Estimated by a model fitted to DFT

compound & space group & system & functional & remark & result \\
\hline
m-hafnia & - & complex formed by Si substituting for Hf and Li substituting for Hf & estimated HSE & shallow levels aren't counted & transition level ε(3-/4-) measured from the VBM 5.41 eV \\
GaN (gallium(III) nitride) & - & complex formed by a Cr interstitial defect and Ba substituting for Ga & surrogate HSE & - & pairing energy ((Ba$_{Ga}$-Cr$_{i}$)$^{2+}$ from Ba$_{Ga}^{0}$ + Cr$_{i}^{2+}$, positive = bound) 1.58 eV \\
GaAs (gallium(III) arsenide) & - & complex formed by an As vacancy defect and Se substituting for As & surrogate HSE & - & pairing energy (Fermi level at the valence band maximum, positive = bound) -0.18 eV \\
diamond cubic Si & Fd-3m & interstitial N next to interstitial Na & surrogate HSE & - & pairing energy ((N$_{i}$-Na$_{i}$)$^{+}$ from N$_{i}^{0}$ + Na$_{i}^{+}$, positive = bound) 0.6 eV \\
alpha-Al2O3 & R-3c & Be on Al's site next to La on Al's site & ML-estimated HSE & - & pairing energy ((Be$_{Al}$-La$_{Al}$)$^{+}$ from Be$_{Al}^{+}$ + La$_{Al}^{0}$, positive = bound) 1.33 eV \\
baddeleyite (zirconium dioxide) & - & complex formed by Sb substituting for Zr and Ga substituting for Zr & ML-HSE & - & pairing energy (neutral defects, positive = bound) 3.49 eV \\
4H-silicon carbide & - & complex formed by a N interstitial defect and Se substituting for Si & estimated HSE & - & pairing energy ((Se$_{Si}$-N$_{i}$)$^{+}$ from Se$_{Si}^{+}$ + N$_{i}^{0}$, positive = bound) 1.73 eV \\
zinc-blende boron nitride & - & complex formed by In substituting for B and C substituting for N & estimated HSE & shallow levels aren't counted & transition level ε(2+/+) measured from the VBM 0.2 eV \\
AlN (aluminum nitride) & - & complex formed by Ni substituting for Al and Be substituting for Al & ML-predicted HSE & shallow levels aren't counted & transition level ε(+/0) measured from the VBM 0.3 eV \\
beta-gallium(III) oxide & - & complex formed by W substituting for Ga and Al substituting for Ga & ML-predicted HSE & shallow levels aren't counted & transition level ε(3+/2+) measured from the VBM 1.79 eV \\
ZnO & P63mc & Mn migration by the interstitial mechanism, wurtzite, charge +3 & estimated HSE & - & migration barrier 0.92 eV \\
orthorhombic TiSi$_{2}$ (titanium disilicide) & Fddd & Vac$_{Si}$-mediated Re$_{Si}$ diffusion, C54 & ML-estimated r²SCAN & - & migration barrier 1.72 eV \\
tetragonal GeO$_{2}$ (germania) & P4$_{2}$/mnm & Vac$_{Ge}$-mediated Be$_{Ge}$ diffusion, rutile, charge state -6 & ML-r²SCAN & - & migration barrier 2.25 eV \\
AlAs (aluminum arsenide) & - & complex formed by a Cr interstitial defect and an As self-interstitial & ML-estimated HSE & shallow levels aren't counted & transition level ε(+/0) measured from the VBM 1.07 eV \\
rutile (titania) & - & complex formed by a Cu interstitial defect and Nb substituting for Ti & surrogate HSE & - & pairing energy (neutral defects, positive = bound) 0.17 eV \\
rhombohedral LAO & - & complex formed by Hf substituting for Al and Cu substituting for La & ML-predicted HSE & - & pairing energy (Fermi level in the middle of the gap, positive = bound) 0.73 eV \\
CdTe (cadmium telluride) & - & Vac$_{Cd}$-mediated Ta$_{Cd}$ diffusion, charge state -1 & estimated r²SCAN & - & migration barrier 1.52 eV \\
ceria (cerium dioxide) & Fm$\bar{3}$m & cerium divacancy & surrogate HSE & shallow levels aren't counted & transition level ε(4-/6-) measured from the VBM 2.06 eV \\
zinc-blende GaP & F-43m & Be on Ga's site next to a vacancy of Ga & ML-predicted HSE & - & pairing energy ((Be$_{Ga}$-Vac$_{Ga}$)$^{-}$ from Be$_{Ga}^{-}$ + Vac$_{Ga}^{0}$, positive = bound) 0.11 eV \\
MgO (magnesia) & - & complex formed by Ga substituting for Mg and C substituting for O & surrogate HSE & shallow levels aren't counted & transition level ε(0/-) measured from the VBM 3.73 eV \\
molybdenite (molybdenum disulphide) & P6$_{3}$/mmc & complex formed by P substituting for Mo and In substituting for Mo & ML-predicted HSE & shallow levels aren't counted & transition level ε(2-/3-) measured from the VBM 1.09 eV \\
ZnSe (zinc(II) selenide) & - & Vac$_{Se}$-mediated F$_{Se}$ diffusion, charge state +1 & ML-estimated r²SCAN & - & migration barrier 2.18 eV \\